Surrogate-model predictions

When HfTe2(0001) (P-3m1)/CdO(100) (Fm-3m) is calculated with ML-predicted r2SCAN+rVV10 (remark: this method failed a lab check: work of separation), the work of separation per unit area is 0.51 J/m2. We ran ML-predicted r2SCAN+rVV10 on HoTe(100) (Fm-3m)/ZrRu(100) (Pm-3m) and found that its work of separation per unit area is 2.6 J/m2. When Tm(10-10) (P63/mmc)/BaSiO3(001) (P212121) is calculated with ML-predicted r2SCAN+rVV10 (remark: this method failed a lab check: work of separation), the work of separation per unit area is 1.4 J/m2. When TaSe3(10-1) (P21/m)/RhSi(100) (P213) is calculated with ML-predicted r2SCAN+rVV10, the work of separation per unit area is 0.56 J/m2. When ThSe(100) (Fm-3m)/SrIn2O4(001) (Pnma) is calculated with ML-predicted r2SCAN+rVV10 (remark: this method failed a lab check: work of separation), the work of separation per unit area is 1.99 J/m2. When Pt3Si(110) (C2/m)/Ta4AlC3(0001) (P63/mmc) is calculated with ML-predicted r2SCAN+rVV10, the work of separation per unit area is 5.23 J/m2. We ran ML-predicted r2SCAN+rVV10 on Pt3Si(10-1) (C2/m)/Bi2GeO5(100) (Cmc21) (remark: this method failed a lab check: work of separation) and found that its work of separation per unit area is 1.77 J/m2. When TiW(110) (Fd-3m) [bcc (110)]/Hf5Te4(110) (I4/m) is calculated with ML-predicted r2SCAN+rVV10, the work of separation per unit area is 2.25 J/m2.